Estimated by a model fitted to DFT

| Compound | Theory | Remark | Ideal work of separation (W_sep) [J/m²] |
|---|---|---|---|
| P6_3/mmc Tc(0001) on top of Pm-3m PrCd(110) | surrogate r2SCAN+rVV10 | - | 3.16 |
| P6/mmm AlB2(10-11) on top of Fm-3m NaI(100) | surrogate r2SCAN+rVV10 | this method failed a lab check: work of separation | 0.31 |
| C2/m BiSe2(10-1) on top of P4_2/ncm AuI(001) | surrogate r2SCAN+rVV10 | - | 0.2 |
| P2_1/m ZrS3(001) on top of P4_2/mnm MgTa2O6(101) | surrogate r2SCAN+rVV10 | - | 0.24 |
| I4/mmm Bi2O2Se(112) on Fm-3m CaF2(111) | surrogate r2SCAN+rVV10 | - | 0.37 |
| P4/nmm PaAs2(001) on top of Pnma Cr3C(011) | surrogate r2SCAN+rVV10 | - | 3.12 |
| C2/c Bi2Se3O10(100) on top of Fm-3m GeTe(111) | surrogate r2SCAN+rVV10 | - | 0.39 |
| P6_3/mmc Mg(0001) on top of R-3c Zr3O(0001) | surrogate r2SCAN+rVV10 | - | 2.52 |
| R-3m RbLaO2(10-14) on top of I222 Ag2BaSnSe4(001) | surrogate r2SCAN+rVV10 | - | 0.47 |
| P6_3/mmc RhTe(10-10) on top of P6_3/mmc Nd(0001) | surrogate r2SCAN+rVV10 | - | 2.51 |
| Fm-3m DyH2(111) on top of Cmcm NiB(111) | surrogate r2SCAN+rVV10 | - | 2.47 |
| P6_3/mmc Re(10-10) on top of Cmce CoGe2(110) | surrogate r2SCAN+rVV10 | - | 4.37 |
| Fm-3m Th(110) on Pm-3m ThRh3(111) | surrogate r2SCAN+rVV10 | - | 3.81 |
| F-43m InSb(100) on top of I-42d ZnSnSb2(100) | surrogate r2SCAN+rVV10 | - | 1.18 |
| P6/mmm VB2(10-12) on top of C2/m Ga2O3(100) | surrogate r2SCAN+rVV10 | this method failed a lab check: work of separation | 1.94 |
| I4/mcm Zr2Ni(211) on top of P6_3mc CdS(10-10) | surrogate r2SCAN+rVV10 | this method failed a lab check: work of separation | 2.11 |
| I4/mmm NbPd3(101) on F-43m ZnSe(110) | surrogate r2SCAN+rVV10 | this method failed a lab check: work of separation | 1.88 |
| P-3m1 Cs2PtC2(10-10) on Cmcm Ta3N5(110) | surrogate r2SCAN+rVV10 | - | 0.82 |
| P63/mmc Mo2GaC(0001) on I4/m Zr5Te4(110) | surrogate r2SCAN+rVV10 | - | 2.56 |
| P4_2/mnm Ti2N(111) on top of P-3m1 La2O2Se(0001) | surrogate r2SCAN+rVV10 | this method failed a lab check: work of separation | 1.65 |
| F-43m SiC(100) on top of P-3m1 BaMg2P2(0001) | surrogate r2SCAN+rVV10 | - | 2.35 |
| P63/mmc Dy(0001) on P4/mmm MnIr(101) | surrogate r2SCAN+rVV10 | - | 3.62 |
| Fm-3m La(100) on top of P4/mmm TiAlN2(001) [rock salt (100)] | surrogate r2SCAN+rVV10 | - | 1.82 |
| Ima2 Ca2Al2O5(010) on top of I-42m NiSi3P4(102) | surrogate r2SCAN+rVV10 | - | 1.61 |